Calculated results with some random noise added

Calculations on the interstitial Ni atom carrying total charge 0 in GaAs (zinc-blende) with approximate r2SCAN yield a migration energy (in all three dimensions) of 0.49 eV. Calculations on the nearest-neighbour pair of the O-on-N substitution and the Ge-on-Ga substitution in wurtzite GaN with approximate HSE06 yield a charge-conserving binding energy for Ge_Ga(+1) + O_N(+1) → Ge_Ga–O_N(+2) of -0.64 eV.